Surrogate-model predictions

1. C2/c GdNbO4(110) covered by I41/a AgTcO4(101): estimated r²SCAN+rVV10 W_sep 1.42 J/m^2
2. P63/mmc Mg(0001) covered by Pm-3m LaZn(110): estimated r²SCAN+rVV10 W_sep 1.48 J/m^2
3. Pmmn CuTe(001) covered by Pm-3m Ti3InN(100): estimated r²SCAN+rVV10 W_sep 1.76 J/m^2
4. R-3m SrCN2(11-20) covered by Pbca ZnSb(010): estimated r²SCAN+rVV10 W_sep 0.54 J/m^2